These calculated values have been blurred a little, so none is exact

At the approximate HSE06 level, the Si-on-Hf substitution as a nearest neighbour of Al substituting for Hf in polar orthorhombic HfO2 (remark: the host may rearrange around Al_Hf–Si_Hf(+1)) shows a charge-conserving binding energy for Al_Hf(0) + Si_Hf(+1) → Al_Hf–Si_Hf(+1) of 0.66 eV.